Estimates, from a fitted model

# ML-estimated elastic constant C12 [GPa]; ML-estimated Young modulus [GPa]; ML-estimated volume per atom [Å³]; ML-estimated enthalpy of formation [eV atom⁻¹]; ML-estimated Debye θ [K]
Zn2BeGe2O7 = 112 129 11.48 -2.13 468
Pr6HoVO13 = 90 149 15.28 -3.57 386
Hf0.76Y0.24O1.909 = 112 242 12.03 -3.88 470
germanium carbide = 114 368 11.92 0.12 741
MgV6O16 = 84 105 12.77 -2.42 478
LuVS4 = 24.0 56 21.6 -1.37 249
Mo0.4Ti0.6 = 124 143 16.33 -0.13 359
Ta0.03Nb0.97N0.98 = 132 403 10.49 -1.16 428
titanium dinitride = 152 472 8.62 -1.07 904
Ni0.7Cr0.3 = 150 266 11.20 0.01 498
FeAs2S4 = 25.5 45.9 20.5 -0.31 255
DySbO4 = 67 180 12.74 -2.69 422
Fe2.95SiPd0.05 = 138 205 11.39 -0.22 480
SrCrS4 = 31.1 46.0 22.9 -1.13 272
Co2O = 129 121 10.38 -0.69 363
MgNi (Pm-3m) = 70 102 14.32 -0.15 396